ML-r²SCAN gives cesium ruthenate(VI) (Cs2RuO4) (space group Pnma) a bulk modulus B of 23.2 GPa.

ML-r²SCAN gives the (221) surface of MgPd (space group Pm-3m) a γ_surf of 1.38 J/m².

ML-r²SCAN with HSE06 band edges predicts that α-Ga2O3(0001) with a TaMoN overlayer (remark: this method failed a lab check) has an n-SBH of 0.38 eV.

ML-r²SCAN predicts that Cu2Ag4Te9PtF2 (space group P1) has an electrical resistivity at 300 K of 118 micro-ohm cm.

ML-r²SCAN+U predicts that Mn2O3F (space group C2) has an estimated band gap E_g of 0.18 eV.

ML-vdW-DF-cx gives GaCo12S20Cl3 (space group P-3m1) an estimated band gap E_g of 0.00 eV.

ML-r²SCAN+rVV10 gives amorphous In52Ge48 oxide (remark: a learned potential made the glass) a per-atom formation energy of -1.77 eV atom⁻¹.

ML-r²SCAN+rVV10 predicts that glassy Si-Ti-O (cation ratio Si:Ti = 66:34) (remark: a learned potential made the glass) has a Young's modulus of 65 GPa.